These calculated values have been blurred a little, so none is exact.

The predicted (+2/+1) double donor level below the conduction band for a pair made of a substitutional aluminum impurity at the zirconium site and the oxygen vacancy in monoclinic zirconia (P2_1/c, No. 14), using approximate hybrid DFT (HSE06), is 4.34 eV.
Modelling a pair made of a substitutional beryllium impurity at the indium site and a substitutional oxygen impurity at the phosphorus site in zinc-blende indium phosphide (F-43m, No. 216) with approximate hybrid DFT (HSE06), one finds that the (+2/0) transition level below the conduction band is 1.35 eV.
Approximate hybrid DFT (HSE06) predicts the (−2/−4) transition level below the conduction band for O on N's site next to a vacancy of N in Si2N2O (Cmc21) (remark: O_N–v_N(-4) may not be converged; at or just beyond a band edge in HSE06) to be about -0.46 eV.
The (0/−1) acceptor level below the conduction band obtained with approximate hybrid DFT (HSE06) for a pair made of a substitutional strontium impurity at the zirconium site and the oxygen vacancy in monoclinic zirconia is 1.1 eV.
This section concerns a pair made of a substitutional aluminum impurity at the silicon site and a substitutional boron impurity at the silicon site in zircon-type hafnium silicate (remark: Al_Si–B_Si can rearrange into a lower defect), whose (0/−1) acceptor level below the conduction band in approximate hybrid DFT (HSE06) is 6.5 eV.
With the approximate hybrid DFT (HSE06) functional, the (+3/0) transition level below the conduction band for Mg on Zn's site next to N on O's site in wurtzite ZnO (P63mc) (remark: the host may rearrange around Mg_Zn–N_O(+3)) works out to about 2.35 eV.
Density functional theory with approximate hybrid DFT (HSE06) puts the (+1/−1) transition level below the conduction band for Sc on Ga's site next to interstitial F in wurtzite GaN (P63mc) (remark: Sc_Ga–F_i(+1) can rearrange into a lower defect; Sc_Ga–F_i can rearrange into a lower defect; the host may rearrange around Sc_Ga–F_i(+1)) at 2.52 eV.
We consider a pair made of a substitutional lanthanum impurity at the calcium site and a substitutional yttrium impurity at the calcium site in calcium fluoride (CaF2) (Fm-3m, No. 225) (remark: the host may rearrange around La_Ca–Y_Ca(0)), for which the approximate hybrid DFT (HSE06) donor ionization energy (+1/0) is 1.66 eV.
Here the (0/−1) acceptor level below the conduction band for a pair made of a substitutional hafnium impurity at the aluminum site and a substitutional lithium impurity at the aluminum site in wurtzite aluminum nitride (P6_3mc, No. 186) is given by approximate hybrid DFT (HSE06) as 4.1 eV.
The approximate hybrid DFT (HSE06) value of the (+2/0) transition level below the conduction band for a pair made of a substitutional arsenic impurity at the germanium site and the hydrogen interstitial in rutile germanium dioxide (P4_2/mnm, No. 136) is 0.78 eV.
With exchange and correlation described by approximate hybrid DFT (HSE06), the (0/−1) acceptor level below the conduction band for a pair made of a substitutional scandium impurity at the hafnium site and the lithium interstitial in monoclinic hafnium oxide (P2_1/c, No. 14) (remark: some electrons of Sc_Hf–Li_i(-1) may be the host's own) is -0.13 eV.
The approximate hybrid DFT (HSE06) value of the (0/−1) acceptor level below the conduction band for a pair made of nitrogen on the boron site and the hydrogen interstitial in h-boron nitride (remark: the host may rearrange around N_B–H_i(-1)) is about 1.7 eV.
Method: approximate hybrid DFT (HSE06); property: (+2/+1) double donor level below the conduction band; structure: Hf on Ge's site next to Y on Ge's site in α-quartz GeO2 (P3121) (remark: the host may rearrange around Hf_Ge–Y_Ge(+1); a lower state of Hf_Ge–Y_Ge(+1) may be missing; the host may rearrange around Hf_Ge–Y_Ge(+2)); value: 4.48 eV.
With approximate hybrid DFT (HSE06), the (+2/+1) double donor level below the conduction band for a pair made of a substitutional sulfur impurity at the arsenic site and a substitutional silicon impurity at the gallium site in cubic gallium arsenide is 0.09 eV.
What does approximate hybrid DFT (HSE06) give for the donor ionization energy (+1/0) of Ag on Zn's site next to In on Zn's site in wurtzite ZnO (P63mc)? about 2.26 eV.
Approximate hybrid DFT (HSE06) (+2/0) transition level below the conduction band for a pair made of a substitutional silicon impurity at the gallium site and the hydrogen interstitial in beta-gallium oxide (C2/m, No. 12): -0.62 eV.
In this work, the (+1/−1) transition level below the conduction band for N on O's site next to a vacancy of O in beta-Ga2O3 (C2/m) at the approximate hybrid DFT (HSE06) level is 1.31 eV.
We consider a pair made of a substitutional gallium impurity at the hafnium site and a substitutional tungsten impurity at the hafnium site in ordered Hf0.5Zr0.5O2 (Pc, No. 7, an ordered alloy) (remark: a level of Ga_Hf–W_Hf may be missing), for which the approximate hybrid DFT (HSE06) (−1/−2) double acceptor level below the conduction band is about 0.4 eV.
